Neural-network predictions for materials that may not exist (not first-principles results)

With ML-r2SCAN meta-GGA, we obtain for cubic magnesium selenide (MgSe) in Fm-3m a r2SCAN gap without the coupling of 2.38 eV.